the F4O10Tl3Zr8 (001) surface (P4mm) was studied in ML-r2SCAN, where its specific surface energy equals 0.2 J/m2.
the a-TbO1.29N0.14/GaN heterojunction was studied in ML-r2SCAN with hybrid band edges (remark: a learned potential made the glass; this method failed a lab check; 4f levels left out), where its CBO (Tb1O1.29N0.14 relative to GaN) equals 1.2 eV.
intermetallic MnLaGa (Pnma) was studied in ML-PBEsol, where its room-temperature resistivity equals 212 μΩ-cm.
AgHfO2F (Fmm2) was studied in ML-DD-RSH-CAM with spin-orbit coupling, where its predicted bandgap energy equals 4.9 eV.
Within ML-r2SCAN, from the Fermi surface, intermetallic HfTi4Bi4 (I4/m) is found to have a mean plasma energy ħω_p of 2.3 eV.
Within an ML model of the study of a defect (r2SCAN+rVV10, against HSE06's band edges, with one trapped carrier's self-interaction removed), F on S's site in LiHgZn2BS5 (P1) (remark: further charges may be stable) is found to have a formation energy of the defect with the Fermi level at mid-gap, under growth conditions that favour it of 1.3 eV.
Within an ML model of a dielectric-dependent hybrid + SOC, the PbTi0.75Sn0.25O3–BiY0.5Al0.5O3 heterointerface grown on SrTiO3(001) (remark: this method failed a lab check) is found to have a valence-band edge of PbSn0.25Ti0.75O3 above that of BiAl0.5Y0.5O3 of 0.4 eV.
Within ML-r2SCAN+rVV10, CoSi2(111)/1L SnO is found to have an unrelaxed interfacial cleavage energy of 1.2 J/m2.
Within ML-HSE06, scandium molybdenum oxide (Sc2MoO5) (P21/c) is found to have a predicted bandgap energy of 1.4 eV.
Within ML-HSE06, Ag3Ge5Hg2KRh2S11 (R3) is found to have a high-frequency dielectric constant of 8.
Within ML-r2SCAN, LuNbV5RhO18 (Pmna) is found to have a m_h of 8 m0.
monolayer MoSSe (S side down) on VS2 was studied in ML-r2SCAN+rVV10 with HSE06 band edges (remark: this method failed a lab check), where its n-type Schottky barrier equals 1.1 eV.
Within ML-r2SCAN+rVV10, orthorhombic NaMgF3(001) deposited on tetragonal AlInAs2(100) [zincblende (110)] (remark: this method failed a lab check) is found to have a work of separation W_sep of 1.1 J/m2.
Within ML-r2SCAN with HSE06 band edges, a Sr monovacancy (V_Sr) in O9Rb2Si2SrTeZn (P-1) (in the growth that favours it most) (remark: further charges may be stable) is found to have a formation energy with the Fermi level at midgap of 1.3 eV.
amorphous Ge0.62Te0.38 was studied in ML-r2SCAN+rVV10 (remark: a learned potential made the glass), where its energy of formation from the elements equals 0.1 eV/atom.
Within ML-RPBE, the intermetallic VZrRu (001) surface (C2/m) is found to have a CO adsorption energy (RPBE) of -2.4 eV.
Within ML-HSE06, CsF7Rb2Si (P4/mbm) is found to have a predicted bandgap energy of 7.7 eV.
Within an ML model of the study of a defect (r2SCAN+rVV10, against HSE06's band edges), C on S's site in P4S4 (P21/c) (remark: further charges may be stable) is found to have a formation energy of the defect with the Fermi level at mid-gap, under growth conditions that favour it of 2.6 eV.
Within ML-r2SCAN with HSE06 band edges, the α-Ga2O3(0001)–ErSi interface (remark: this method failed a lab check; 4f levels left out) is found to have an n-type Schottky barrier of 0.0 eV.
Within ML-r2SCAN with HSE06 band edges, Al at the Ge position (Al_Ge) in Ga2GeMgN4 (I-42m) (remark: further charges may be stable) is found to have a (0/-1) defect level above the top of the valence band of 0.7 eV.
Ba and Zr on each other's sites in barium zirconium oxide (BaZrO3) (Pnma) (charge: 0) was studied in ML-r2SCAN, where its close anti-site pair energy equals 5.7 eV.
Within ML-r2SCAN, silver indium aluminum oxide (Ag2InAlO4) (P3) is found to have a formation energy per atom of -1.6 eV/atom.
Within ML-HSE06, C on P's site in IrSbP (P21/c) (remark: further charges may be stable) is found to have a (0/-1) defect level above the top of the valence band of 0.0 eV.
Within ML-HSE06, C2CsF3N2 (Pmmn) is found to have a predicted bandgap energy of 7.4 eV.